Throughout this document, values are a machine-learned model's estimates of what the named functional would produce, not calculations or measurements. Some random noise has been added.

Within ML-predicted r2SCAN, the work of separation (relaxed separated slabs minus the joined interface, per unit area, with the impurity on its preferred side) for Pt(001) on LiCl(001) (rock salt structure) with a sheet density of 2.9e14 B atoms per cm² trapped beneath the film (remark: not checked against measurements) comes to about 0.25 J/m².
Going by ML-predicted r2SCAN, the interfacial work of separation (both surfaces relaxed, impurity retained by the one that binds it more strongly) for Cu(111) bonded to Si-ended La2SiO5(010) (X1 oxyorthosilicate structure) with 12.9 atoms/nm² of B in between (remark: not checked against measurements) should be 0.6 J/m².
Method: ML-predicted r2SCAN+rVV10; property: relaxed separation work; structure: Nb(110) on BaF2(110) (fluorite structure) with an amount of B equivalent to 0.59 ML where the two meet (remark: this method failed a lab check: a work of adhesion's change between two substrates); value: about 0.4 J/m².
Here the impurity-modified work of separation for the interface between W(110) and NbO(110) (niobium monoxide structure) containing an amount of O equivalent to 3/4 ML (remark: not checked against measurements) is given by ML-predicted r2SCAN as 1.7 J/m2.
Our ML-predicted r2SCAN+rVV10 estimate of the relaxed work of separation (cost per unit area of detaching the film, with the impurity on the more favourable face) for the Pd(001)/Pd-ended delafossite-type PdCoO2(0001) interface after the addition of 7.3e14 atoms/cm² of F (remark: this method has passed no lab check, and failed one on pairs that react) is about 1.97 J/m².
Our ML-predicted r2SCAN estimate of the relaxed separation work for rutile-type IrO2(100) coated with Rh(001), with H at an areal density of 8.3 nm^-2 at the boundary (remark: not checked against measurements) is 1.7 J/m².
